Surrogate-model predictions

{"formula": "Y2O3", "case": "Nb on Y moving with a neighbouring V_Y with charge -3, bixbyite", "xc": "surrogate r2SCAN", "migration enthalpy [eV]": 2.95}
{"formula": "cubic BN", "case": "Ta substituting for B next to the S-on-N substitution", "xc": "ML-estimated HSE06", "binding energy of the +1 complex [eV]": 0.4}
{"formula": "GeO2", "case": "O-site C with an adjacent O vacancy carrying total charge 0, α-quartz", "xc": "estimated HSE06", "hopping barrier for long-range diffusion [eV]": 3.17}
{"formula": "cubic diamond (C)", "case": "defect pair of a vanadium interstitial and a substitutional nickel impurity", "xc": "surrogate hybrid DFT (HSE06)", "remark": "shallow levels aren't counted", "(+/0) CTL above the VBM [eV]": 2}
{"formula": "hafnon (HfSiO4)", "case": "P replacing an O atom next to Y substituting for Hf", "xc": "ML-predicted HSE06", "remark": "shallow levels aren't counted", "transition level above valence band (-1/-2) [eV]": 3.48}
{"formula": "YOF", "case": "Si atom at an interstitial site, q = -2, rhombohedral", "xc": "ML-r2SCAN", "migration energy [eV]": 1.64}
{"formula": "ZrO2", "sg": "P42/nmc", "case": "K migration by the interstitial mechanism, tetragonal, charge +1", "xc": "surrogate HSE06", "hopping barrier for long-range diffusion [eV]": 1.58}
{"formula": "bixbyite In2O3", "case": "W on In's site next to interstitial Li", "xc": "ML-estimated HSE06", "charge-neutral pair binding energy [eV]": -0.61}
{"formula": "zinc-blende InP", "case": "O_P-Na_i pair", "xc": "ML-HSE06", "binding energy (positive if they attract) (Fermi level at the valence band's top) [eV]": -0.16}
{"formula": "YF3", "sg": "Pnma", "case": "Pt migration by the interstitial mechanism, orthorhombic, charge +2", "xc": "ML-estimated r2SCAN", "hopping barrier for long-range diffusion [eV]": 2.02}
{"formula": "SiC", "sg": "P63mc", "case": "vacancy-mediated O_Si (V_Si partner) [-2], 4H", "xc": "ML-estimated HSE06", "migration barrier [eV]": 6.34}
{"formula": "beta-Si3N4", "sg": "P63/m", "case": "complex of Al on the Si site and Sr in place of one Si atom", "xc": "ML-predicted HSE06", "neutral binding energy [eV]": 0.93}
{"formula": "hexagonal GaN", "case": "Zn substituting for Ga with the O interstitial as its nearest neighbour", "xc": "ML-estimated HSE06", "remark": "shallow levels aren't counted", "transition level for -1/-3 relative to the VBM [eV]": 3.16}
{"formula": "SnO", "sg": "P4/nmm", "case": "Ti migration by the interstitial mechanism, tetragonal, charge +4", "xc": "surrogate HSE06", "hopping barrier for long-range diffusion [eV]": 1.06}
{"formula": "ZB GaAs", "case": "Ca replacing a Ga atom paired with Ti in place of one Ga atom", "xc": "surrogate HSE06", "complex binding energy, Ca_Ga(-1) + Ti_Ga(0) → Ca_Ga–Ti_Ga(-1) [eV]": 0.06}
{"formula": "polar orthorhombic HfO2", "case": "1NN complex of a single Te atom replacing O with the Sn_Hf substitutional defect", "xc": "ML-estimated HSE06", "binding energy (attraction positive) for Sn_Hf(0) + Te_O(0) → Sn_Hf–Te_O(0) [eV]": 0.72}